Rough figures, taken from calculations and perturbed at random

zinc-blende SiC, vacancy left by a missing Si atom paired with P at a site normally held by Si at nearest-neighbour distance by approximate HSE06 (remark: P_Si–v_Si(+1) can rearrange into a lower defect; P_Si–v_Si can rearrange into a lower defect; v_Si can rearrange into a lower defect) => binding energy of the pair in charge state +1 -0.03 eV
wurtzite GaN, In_Ga-Si_Ga complex by approximate HSE06 => binding energy (Fermi level at the valence band's top) -0.03 eV
HfO2 (P21/c), Mn on interstitial sites, q = +2, monoclinic, unpaired electrons: 3 by approximate r2SCAN (remark: If the spin changes on the way, to 5 unpaired electrons, the barrier in r2SCAN could be as low as 2.97 eV; If the spin changes on the way, to 5 unpaired electrons, the barrier in HSE06 could be as low as 2.69 eV) => energy barrier for diffusion (excluding formation) (along [1 0 1]) 3.73 eV
Al2O3, interstitially diffusing Cl in the +1 charge state, θ-phase by approximate r2SCAN => long-range migration barrier (along [0 1 0]) 0.21 eV